Estimates, from a fitted model

ML-estimated volume per atom V₀ [Å³]:
N₉Re₃STh₂ 14.03
CsO₈PuTe₂ 16.13
N₂Na₂Th 16.34
Bi₅HfU₃ 27.8
Pbam Sr₇Th₆ 41.6
NNa₂O₂Pa 14.34
InRh₂U 18.30
K₄O₁₇Si₄U₃ 15.23
Br₄Li₂O₄U 22.2